Estimated by a model fitted to DFT

estimated r²SCAN+rVV10 gives tetragonal BaTiO3(100)/PtGeSe(100) a work of separation W_sep of 1.01 J/m^2.